Estimated by a model fitted to DFT

formula; symmetry; case; theory; migration barrier [eV]
zinc selenide (ZnSe); F-43m, No. 216; W diffusing interstitially, zinc-blende, +2 charge state; surrogate HSE; 1.18